ML estimates (not first-principles results).

When DyZnAsO (R-3m, #166) is calculated with ML-DFT-r2SCAN, the εs is 19.2.
We ran ML-DFT-r2SCAN on NaPtAsS2 (Cmc2_1, #36) and found that its εs is 15.0.
When BiNbO4 (C2/c, #15) is calculated with ML-DFT-r2SCAN, the εs is 66.
We ran ML-r²SCAN+U and HSE06 on Ga3F8·2H2O (P-1, #2) and found that its εs is 6.8.
We ran ML-DFT-r2SCAN on BeZnSi2As4 (I-4, #82) and found that its εs is 11.6.
We ran ML-DFT-r2SCAN on Cu2ScAlO4 (P-43m, #215) and found that its εs is 10.1.
When Ba2ZrSnO6 (Fm-3m) is calculated with ML-DFT-r2SCAN, the εs is 24.3.
We ran ML-DFT-r2SCAN on SrY6Si3B6O24F2 (P-1, #2) and found that its εs is 10.5.
When SnF3 (P21/m) is calculated with ML-r²SCAN and HSE06, the εs is 13.4.
When KSi2NiP3S5 (P2_1/m, #11) is calculated with ML-r²SCAN and r²SCAN+rVV10, the εs is 7.7.
We ran ML-DFT-r2SCAN on ZnHfAs2 (Pna2_1, #33) and found that its εs is 14.3.
We ran ML-DFT-r2SCAN on CuAsO4 (C2/m) and found that its εs is 13.7.
We ran ML-r²SCAN+rVV10 on Tl2Pd3Se4 (Fmmm, #69) and found that its εs is 29.6.
We ran ML-r²SCANh on La2Hf2O7 (I-4c2, #120) and found that its εs is 30.0.
When Sr3Ca3Ta2Ag5F27 (P-1, #2) is calculated with ML-r²SCAN and HSE06, the εs is 9.6.
We ran ML-DFT-r2SCAN on BaCd3In2Te2Se3 (R3m) and found that its εs is 21.2.
We ran ML-DFT-r2SCAN on ZnSiAsP (Cc) and found that its εs is 11.8.
We ran ML-r²SCAN and r²SCAN+rVV10 on Sr4TeSe3 (R-3m, #166) and found that its εs is 10.3.
When Rb3Ca8Sn4Sb6Au3 (P2_1, #4) is calculated with ML-DFT-r2SCAN, the εs is 18.5.
When Ag3ScGeO5 (Cc, #9) is calculated with ML-DFT-r2SCAN, the εs is 12.9.
When Ba2BiAsO6 (Fm-3m, #225) is calculated with ML-DFT-r2SCAN, the εs is 45.0.
We ran ML-DFT-r2SCAN on Cu2Mg(PO4)2·2H2O (P-1, #2) and found that its εs is 7.1.
We ran ML-r²SCAN+U and HSE06 on Ni3Mo7O20 (Cmmm, #65) and found that its εs is 23.3.
We ran ML-DFT-HSE06 on HfZr7O16 (P1, #1) and found that its εs is 21.4.
When olivine-type Li2ZnCl4 is calculated with ML-DFT-r2SCAN, the εs is 8.2.
When SrFeF5 (C2/c) is calculated with ML-r²SCAN+U and HSE06, the εs is 7.1.
When KNa5Ba3O6 (P2_1/m, #11) is calculated with ML-r²SCAN+U and r²SCAN+U+rVV10, the εs is 15.6.
When NaHoF4 (C2/m, #12) is calculated with ML-DFT-r2SCAN, the εs is 7.4.
We ran ML-r²SCAN+U and PBEsol+U on Ir2RuO5 (R-3) and found that its εs is 19.5.
We ran ML-r²SCANh on Bi2Te2S5(TeS3)2 (P2_1/c, #14) and found that its εs is 32.6.
We ran ML-r²SCAN and HSE06 on Na3GaO3 (P-1, #2) and found that its εs is 6.9.
We ran ML-r²SCAN and r²SCAN+rVV10 on Al3InSb2As6 (Cc, #9) and found that its εs is 14.2.